Values estimated by a neural network

V on Sr's site in Sr2SnO4 (space group Cmce) was studied in ML-r²SCAN with HSE06 band edges (remark: further charges may be stable), where its acceptor level (0/-) above Ev equals 4.3 eV.
Within ML-HSE06, a Sb dopant on a Ge site in CuInGeSe4 (space group No. 82) (remark: further charges may be stable) is found to have an acceptor level (0/-) above Ev of 1.2 eV.
Sn on As's site in CdAs2 (space group I4122) was studied in ML-r²SCAN+rVV10 with HSE06 band edges (remark: further charges may be stable), where its acceptor level (0/-) above Ev equals 0.2 eV.
Sc on S's site in SrScRhS4 (space group P-1) was studied in ML-HSE06 (remark: further charges may be stable), where its acceptor level (0/-) above Ev equals 1.6 eV.
Within ML-HSE06, a H interstitial defect in K3SbS4 (potassium tetrathioantimonate) (space group No. 217) (remark: further charges may be stable) is found to have an acceptor level (0/-) above Ev of 2.1 eV.
Within ML-r²SCAN with HSE06 band edges, Be on B's site in K2Y2B2P4O16(OH)2 (space group P-1) (remark: further charges may be stable) is found to have an acceptor level (0/-) above Ev of 2.0 eV.
Be on Ge's site in BeGeAs2 (space group I-42d) was studied in ML-r²SCAN with HSE06 band edges (remark: further charges may be stable), where its acceptor level (0/-) above Ev equals 0.0 eV.
A N dopant on a Te site in SrCaTe4 (space group No. 125) was studied in ML-HSE06 (remark: further charges may be stable), where its acceptor level (0/-) above Ev equals 0.0 eV.
Within ML-DD-RSH-CAM, a Sn dopant on a Bi site in NaSrBiSe3 (space group No. 12) (remark: further charges may be stable) is found to have an acceptor level (0/-) above Ev of 1.1 eV.
Within ML-r²SCAN with HSE06 band edges, an O dopant on a Sb site in Zr2Pt2GaSb (space group No. 122) (remark: further charges may be stable) is found to have an acceptor level (0/-) above Ev of 0.6 eV.
Antisite Ge on the Se sublattice in Ge15TaTe8Se8 (space group No. 1) was studied in ML-DD-RSH-CAM (remark: further charges may be stable), where its acceptor level (0/-) above Ev equals 0.3 eV.
Within ML-r²SCAN with HSE06 band edges, a N dopant on an O site in BiTeO4 (space group No. 5) (remark: further charges may be stable) is found to have an acceptor level (0/-) above Ev of 1.3 eV.